Estimated by a model fitted to DFT

{"formula": "monoclinic HfO₂", "case": "Li dopant on a Hf site next to F at an interstitial site", "xc": "ML-estimated hybrid DFT (HSE06)", "binding energy for Li_{Hf}′ + Fᵢ× → (Li_{Hf}-Fᵢ)′ (positive if bound) [eV]": 1.65}